Surrogate-model predictions

| Crystal | Symmetry | System | Functional | Remark | Result |
|---|---|---|---|---|---|
| alpha-SnO | P4/nmm | interstitial H beside Li substituting for Sn | ML-predicted HSE06 | - | Fermi-level-dependent binding energy at the valence band's top 0.71 eV |
| baddeleyite-type HfO2 | - | Cu_i-H_i complex | estimated HSE06 | - | binding energy (positive if they attract) (Cu_i(+1) + H_i(-1) → Cu_i–H_i(0)) 0.84 eV |
| Si | Fd-3m | interstitial B diffusion, diamond-cubic, charge 0 | surrogate HSE06 | - | rate-limiting migration barrier 0.9 eV |
| wurtzite AlN | - | Be_Al-C_i pair | surrogate HSE06 | shallow levels aren't counted | -2/-3 level relative to the VBM 4.68 eV |
| 4H-SiC | - | Te at a Si site beside Cl replacing a C atom | estimated HSE06 | shallow levels aren't counted | ε(+2/+1) referenced to the valence band edge 1.88 eV |
| cubic diamond (C) | - | Cu_C-O_C pair | estimated HSE06 | shallow levels aren't counted | transition level above valence band (0/-1) 2.08 eV |
| rhombohedral LiTaO3 | - | interstitial Mn carrying total charge 0 | surrogate r2SCAN | - | migration barrier 0.95 eV |
| wurtzite GaN | - | interstitial C atom as a nearest neighbour of a single Na interstitial | ML-estimated HSE06 | - | binding energy (positive if they attract) (between neutral defects) 1.34 eV |
| cubic GaSb | - | Hf substituting for Ga paired with a vacancy on the Ga site | ML-estimated HSE06 | shallow levels aren't counted | transition level for -1/-2 relative to the VBM 0.21 eV |
| InGaZnO4 | P2/m | Be at a Ga site paired with a Lu_Ga substitution, an ordered alloy | ML-HSE06 | - | binding energy (positive if they attract) (Be_Ga(+1) + Lu_Ga(0) → Be_Ga–Lu_Ga(+1)) 0.61 eV |
| c-In2O3 | - | W at a site normally held by In adjacent to W substituting for In | estimated HSE06 | shallow levels aren't counted | thermodynamic charge transition level (+6/+5) from the valence band 1.84 eV |
| alpha-Al2O3 | R-3c | C_i defect next to an extra Mn atom between lattice sites | ML-estimated HSE06 | shallow levels aren't counted | thermodynamic charge transition level (0/-1) from the valence band 5.35 eV |
| zinc-blende CdTe | - | V_Cd-Te_i pair | ML-estimated HSE06 | - | binding energy (positive if they attract) (v_Cd(0) + Te_i(+2) → v_Cd–Te_i(+2)) 1.08 eV |
| monoclinic ZrO2 | - | La_Zr-Ni_i pair | ML-HSE06 | - | binding energy (attraction positive) for La_Zr(-1) + Ni_i(0) → La_Zr–Ni_i(-1) 0.34 eV |
| zinc-blende GaAs | - | Cd substituting for Ga adjacent to O substituting for As | surrogate HSE06 | - | reaction energy gain for Cd_Ga(-1) + O_As(-1) → Cd_Ga–O_As(-2) 0.32 eV |
| zinc-blende ZnS | - | interstitial F directly beside F substituting for S | surrogate HSE06 | shallow levels aren't counted | ε(0/-2) above the valence band maximum 3.34 eV |
| h-BN | P63/mmc | carbon atom occupying a boron site paired with phosphorus at a nitrogen site | surrogate HSE06 | shallow levels aren't counted | ε(0/-1) referenced to the valence band edge 3.89 eV |
| zinc-blende InP | F-43m | first-neighbour pair formed by Si at a site normally held by In and a single Ti atom replacing In | ML-estimated HSE06 | - | binding energy (positive if they attract) (between neutral defects) -0.02 eV |
| cubic Y2O3 | - | Ga_Y-O_i pair | estimated HSE06 | - | binding energy (Fermi level at mid-gap) 0.28 eV |
| LaAlO3 | - | mobile interstitial Ta in charge state +3, rhombohedral | ML-predicted r2SCAN | - | migration enthalpy 2.04 eV |
| TiO2 | I41/amd | interstitial fluorine diffusion, anatase, charge +1 | ML-predicted r2SCAN | - | migration energy 1.64 eV |
| hexagonal La2O3 | P-3m1 | potassium atom at an interstitial site beside a Ti_La substitution | ML-estimated HSE06 | shallow levels aren't counted | (+2/+1) level measured from the valence band maximum 3.76 eV |
| HfSiO4 | I41/amd | complex of lanthanum substituting for hafnium and a tantalum atom occupying a silicon site | surrogate HSE06 | - | reaction energy gain for La_Hf(-1) + Ta_Si(+1) → La_Hf–Ta_Si(0) 0.41 eV |
| zinc-blende AlAs | - | one Na atom in an interstitial position with Mg substituting for Al as its nearest neighbour | estimated HSE06 | - | neutral binding energy 2.61 eV |
| beta-Ga2O3 | C2/m | 1NN complex of the V_Ga defect with substitutional Y on the Ga site | ML-HSE06 | - | Fermi-level-dependent binding energy at the conduction band's bottom 0.44 eV |
| zinc-blende ZnTe | - | Ge(Zn) diffusing via V(Zn) in charge state 0 | ML-r2SCAN | - | migration energy 1.7 eV |
| bulk 2H-WS2 | - | interstitial F beside the W vacancy | ML-HSE06 | shallow levels aren't counted | thermodynamic -1/-2 level above the valence band 0.83 eV |
| zircon, ZrSiO4 | - | mobile interstitial Fe carrying total charge +1 | ML-predicted r2SCAN | - | kinetic barrier to long-range diffusion 0.39 eV |
| alpha-quartz SiO2 | - | C on O's site next to Ca on Si's site | ML-estimated HSE06 | - | charge-conserving binding energy for C_O(0) + Ca_Si(0) → C_O–Ca_Si(0) 4.95 eV |
| germanium | - | Na_Ge-Te_Ge complex | ML-predicted HSE06 | - | binding energy with the Fermi level at mid-gap 1.82 eV |
| beta-Si3N4 | - | nearest-neighbour pair of the Ga-on-Si substitution and one C atom in place of a host N atom | ML-predicted HSE06 | shallow levels aren't counted | 0/-1 ionization level above the VBM 2.06 eV |
| CaF2 | - | Zr_Ca-V_Ca pair [0], fluorite-type | estimated r2SCAN | - | diffusion barrier 2.51 eV |